Machine-learning estimates, not calculations

According to estimated HSE06, a nearest-neighbor pair of Sn in place of one Hf atom and a P_O substitution in monoclinic HfO2 has a stabilization energy of the pair in P_O(-1) + Sn_Hf(-2) → P_O–Sn_Hf(-3) of 0.04 eV.